# Predictions of a model fitted to DFT for real and hypothetical materials

Q: What does ML-r2SCAN meta-GGA give for the (112̄4) surface plane of RbAgTe (space group P6₃/mmc)?
A: The VBM depth below vacuum is 3.97 eV.

Task: estimate the ML-r2SCAN meta-GGA result for the (110) surface plane of NaLiTeO₄ (space group Pna2₁).
Answer: VBM depth below vacuum 6.38 eV